# Properties predicted by machine learning for known or invented materials (not simulated directly)

compound, space group, case, functional, remark, result
film of Ti3Cd on a-HfO2, -, -, ML-r²SCAN, a learned potential made the glass; this method failed a lab check, effective work function of the metal on the dielectric 3.55 eV
Fe(110)/scheelite-type CaMoO4(112) stack, -, -, ML-r2SCAN+rVV10, this method failed a lab check, interfacial work of separation 1.22 J m⁻²
Cd3SeS2, "P-3m1, trigonal", -, ML-r2SCAN+rVV10, -, estimated band gap 0.36 eV
melt-quenched amorphous Te44S28Ge20In8, -, -, ML-r2SCAN with HSE06's shift, a learned potential made the glass; this method failed a lab check, estimated Tauc optical gap 0.80 eV
amorphous Sb29As28Ga39Se4, -, -, ML-r2SCAN+D3, a learned potential made the glass, formation energy per atom (ΔEf) -0.24 eV per atom
lithium orthovanadate (Li3VO4), "P-43m, cubic", Br atom occupying an O lattice site, ML-HSE, further charges may be stable, (0/1−) defect level above the top of the valence band 5.17 eV
calcium in copper at 650 K, -, -, ML-r²SCAN, -, Gibbs energy of GB segregation -1.36 eV
TaIn7AgAl2Pb4N4, Pm, -, ML-r²SCAN, -, estimated band gap 0.00 eV
film of Pt3Te4(0001) on Ba3GeO(010), -, -, ML-r2SCAN+rVV10 with HSE06 band edges, this method failed a lab check, electron injection barrier 0.64 eV
Ca3SiGeO7, "Ima2, orthorhombic", -, ML-HSE, -, ε∞ 2.99
LaMoBiO6 (lanthanum molybdenum bismuth oxide), "Pnna, orthorhombic", -, ML-r²SCAN, -, heat of formation -2.43 eV per atom
Cs3YF6 (cesium yttrium fluoride), "P21/c, monoclinic", -, ML-r²SCAN, -, optical dielectric constant calculated with r2SCAN 2.15
NbGe12 (niobium germanide), "Fm-3m, cubic", (110) surface, ML-r²SCAN, -, work function 4.63 eV
Sn(100) on CaF2(111) (fluorite structure), -, -, ML-r2SCAN+rVV10 with HSE06 band edges, -, electron injection barrier 3.91 eV
TaRuAs (tantalum ruthenium arsenide), "F-43m, cubic", Se atom occupying an As lattice site, ML-r2SCAN with HSE06 band edges, further charges may be stable, (1+/0) defect level above the top of the valence band 1.32 eV
MnSbF4, "C2/m, monoclinic", -, ML-r2SCAN+U, -, electron band mass 0.73 m0